Machine-learning estimates.

Compound, Symmetry, System, Theory, Remark, Result
I4/mmm TiH2(112) on P3221 SiO2(10-10), -, -, ML-r2SCAN+rVV10, this method failed a lab check, W_sep 2.63 J m⁻²
interface of CdTe with CdTe (substrate: GaSb(001)), -, -, ML-HSE06+SOC, this method failed a lab check, valence band discontinuity ΔEv (positive if higher in the first layer) 0.00 eV
Zr3AgBiS8, R-3m, temperature: 300, ML-r2SCAN+rVV10, -, "directionally averaged lattice thermal conductivity κl at 300 K for a monoisotopic composition (Peierls–Boltzmann equation, r2SCAN) 1.58 W/m·K"
Pm-3m K3OI(100) on Cm AlGa3N4(010) [wurtzite (11-20)], -, -, ML-r2SCAN+rVV10 with HSE06 band edges, -, valence band discontinuity ΔEv (positive if higher in the film) -0.17 eV
GaSe monolayer in contact with Sn(100), -, -, ML-r2SCAN+rVV10 with HSE06 band edges, this method failed a lab check, electron barrier height 0.86 eV
CuZn2AlSe4, I-42m, Li on Zn's site, ML-r2SCAN with HSE06 band edges, further charges may be stable, trap level Et − Ev (0/−) 0.21 eV
Sr2Li2Ge5O13, P-1, Li vacancy defect, ML-r2SCAN with HSE06 band edges, further charges may be stable, trap level Et − Ev (0/−) 1.65 eV
Cd2MoSI3, F-43m, at 300 K, ML-r2SCAN, -, phonon thermal conductivity of the isotopically pure crystal 0.74 W/m·K
Ba3Nb2GeO10, P-1, "(1-10) surface, from the bulk band edges", ML-HSE06, -, VBM depth below vacuum 6.40 eV
Mg3HgS4, Pmn21, Ir on Mg's site, ML-r2SCAN with HSE06 band edges, further charges may be stable, trap level Et − Ev (+/0) 1.52 eV
As0.08Te0.31Se0.61 glass, -, -, ML-r2SCAN with HSE06's shift, a learned potential made the glass; this method failed a lab check, estimated band gap energy by the Tauc method 0.90 eV
CsCrP2S7, C2, -, ML-HSE06, -, high-frequency dielectric constant ε∞ 4.43
R-3c Fe2O3(0001)/P42/mnm Bi2MgO6(110) heterojunction, -, -, ML-r2SCAN+rVV10 with HSE06 band edges, -, valence band discontinuity ΔEv (positive if higher in the film) 0.61 eV
CaMnAl2O6, Cmcm, -, ML-r2SCAN+U, -, effective mass of electrons 5.8 m0
amorphous Nb0.6Si0.4S2.3/4H-SiC insulator-semiconductor interface, -, -, ML-r2SCAN with hybrid band edges, a learned potential made the glass; this method failed a lab check, electron injection barrier 0.69 eV
LiPO3BrH3, R3, (01-12)-oriented surface, ML-r2SCAN, -, surface energy 0.19 J m⁻²